These calculated values have been blurred a little, so none is exact.

Result for Sb substituting for Si in plane 4 (site 1, 4 Si neighbors) at the a-Ti0.50Si0.50/Si interface, sample 14, approximate r²SCAN (VASP, unrelaxed, k points: 4, spin orbit: False) level, energy of segregation from the bulk: -0.3 eV.
If approximate HSE06 is used for Se in place of As at the interface of AlAs on GaAs(001) (1.56×10¹⁴ per cm²), the resulting energy for As-site substitution in the AlAs interior with respect to the main interfacial site is about -0.06 eV.
For a system consisting of Te on Si's site next to Te on Si's site in diamond cubic Si (Fd-3m), the approximate HSE06 pair binding energy for EF = Ev + Eg/2 (positive means attraction) is about 0.53 eV.
Approximate r²SCAN+rVV10 | P6/mmm SrAg5(10-10) on Cmcm CaTi2O4(001) | work of interfacial separation | about 1.28 J m-2
Using approximate HSE06, we find that the migration energy in the (0 0 1) plane for interstitial Si diffusion in tetragonal tin monoxide (P4/nmm, tetragonal, neutral) (remark: In r2SCAN a form with the displaced host atom further from the guest, or the host further rearranged, lies up to 0.2 eV below the lowest compact form; In r2SCAN, at the lowest form, the triplet lies only +0.07 eV from the closed shell before it relaxes, and no path was calculated in it) is about 2.35 eV.
Modelling Be on Ga's site next to Cl on O's site in beta-Ga2O3 (C2/m) with approximate PBE0, one finds that the pair binding energy for Be_Ga′ + Cl_O^{•} ⇌ (Be_Ga-Cl_O)^{×} (positive means attraction) is 1.8 eV.
The work of interfacial separation that approximate r²SCAN+rVV10 assigns to Sb2Te(0001) on an Ag2GeS3(010) substrate (remark: this method failed a lab check: work of separation) is 0.23 J m-2.
